ML estimates for materials that may not exist (not first-principles results).

[ML-HSE] amorphous Si64Al24Ti12 oxynitride with 16% N (remark: a learned potential made the glass): estimated gap with tail states = 3.52 eV
[ML-r2SCAN+rVV10] non-crystalline Al-P-O-N (cation ratio Al:P = 57:43, N/(N+O) = 0.13) (remark: a learned potential made the glass): Young's modulus = 108 GPa
[ML-r2SCAN+rVV10 with HSE06 band edges] Pt(100)/CaF2(110) Schottky contact (remark: this method failed a lab check): electron barrier = 4.73 eV
[ML-r2SCAN+rVV10 with HSE06 band edges] barium tritelluride (BaTe3) in P-421m, Sb atom occupying a Te lattice site (Sb(Te)) (remark: further charges may be stable): transition level above valence band (0/-1) = 0.56 eV
[ML-r2SCAN+rVV10] Mg(0001) deposited on Y5Si3(10-10) (remark: this method failed a lab check): work of separation = 1.68 J/m²
[an ML model of the study of a defect (r2SCAN+rVV10, against HSE06's band edges)] Zn7Hg5S12 in I-4, N atom occupying a S lattice site (N(S)) (remark: further charges may be stable): defect's formation energy in mid-gap, under the growth that favours it = 3.51 eV
[ML-r2SCAN+rVV10] monolayer HfSe2 on Ta2Se: unrelaxed work of separation = 0.38 J/m²
[ML-r²SCAN] IrRh9Fe2 in P4/mmm, (112) surface: surface energy = 2.31 J/m2
[ML-r²SCAN] NbSnN in P4/nmm, (001) surface: work function = 4.67 eV
[ML-HSE] ZnS4 in P21/c: estimated band gap = 2.33 eV
[ML-r²SCAN] HfBeAg2Te4 in I-4, temperature: 300: mean lattice thermal conductivity with one isotope of each element at 300 K by the Boltzmann equation in r2SCAN = 1.01 W/(m K)
[ML-HSE] Cd2Zn2PSeSCl in Pc: estimated band gap = 2.19 eV
[ML-r2SCAN+rVV10] NbVBIr3Se9 in P-6m2: estimated band gap = 0.00 eV
[ML-r²SCAN] dysprosium chloride (DyCl3) in C2/m, (001) surface: surface energy = 0.03 J/m2
[ML-r²SCAN] PtIrCo2TiLa4 in Pmmm: plasma frequency = 2.71 eV
[ML-HSE] MgHF in Pmn21: estimated band gap = 6.02 eV
[ML-r²SCAN] Ni3Cd3S2O12 in C2: hole mass = 6.7 m_e
[ML-r2SCAN+rVV10] La10Si8O3(10-10) deposited on Ba2HfS4(001) (remark: this method failed a lab check): work of separation = 0.97 J/m²
[ML-HSE06+SOC] Ge1−xSnx (x = 0.125)/Si0.625Ge0.25Sn0.125 heterojunction, pseudomorphic on Si0.25Ge0.75(001) (remark: this method failed a lab check): electron barrier from the first layer into the second = -0.15 eV
[ML-r2SCAN+rVV10 with HSE06 band edges] BaCeO3(010) grown on In2Si2O7(110): valence offset (film less substrate) = 1.37 eV
[ML-r²SCAN] Au2In2Ga in P21/m, (001) surface: work function = 4.19 eV
[ML-r2SCAN+rVV10] Ga(010)/β-gallia-structured Al2O3(100) interface (remark: this method failed a lab check): work of separation = 0.29 J/m²
[ML-r2SCAN, quasi-harmonic to first order] Cr7Sc2N9 in R-3: mean linear thermal expansion at 300 K by r2SCAN = 6.0 10⁻⁶/K
[ML-r2SCAN with HSE06 band edges] film of Ta2Ni on GaN(10-10) (remark: this method failed a lab check): electron barrier = 0.69 eV
[ML-r²SCAN] Ir3YB in Cm: mean linear thermal expansion at 300 K = 7.0 ppm/K
[ML-r²SCAN] CoIr3 in C2/m: bulk modulus = 320 GPa
[ML-r2SCAN with HSE06 band edges] Li3GeSb3Te7 in P3m1, Fe atom occupying a Li lattice site (Fe(Li)), Δμ at the growth limit of lowest defect ΔHf (remark: further charges may be stable): formation energy with Fermi level in mid gap = 0.66 eV
[ML-HSE] Na2AcAgB2O6 in P21/c: formation energy = -2.31 eV/atom
[ML-r2SCAN with HSE06 band edges] film of Er2Pt on AlGaAs2(001) (remark: this method failed a lab check; 4f levels left out): electron barrier = 0.50 eV
[ML-r²SCAN] non-crystalline Zr–B (51 at.% Zr and 49 at.% B) (remark: a learned potential made the glass; the modulus is about 15% above a fully relaxed glass's): Young's modulus = 160 GPa
[ML-r2SCAN+rVV10 with HSE06 band edges] Im-3m Ta(110) on P-62m NaO(10-10) (remark: this method failed a lab check): electron barrier = 1.17 eV
[ML-RPBE] Al2CoNi4 in R-3m, (02-21) surface: adsorption energy of O by RPBE = -0.39 eV